Estimated by a model fitted to DFT

With ML-r2SCAN, we obtain for Sb(i), q = +1 in HfSiO4 (zircon-type) a migration enthalpy of 0.63 eV.
With estimated HSE06, we obtain for a complex of W on the Zr sublattice and Si occupying one Zr site at nearest-neighbour separation in monoclinic ZrO2 (remark: shallow levels aren't counted) a 0/-1 level relative to the VBM of 4.74 eV.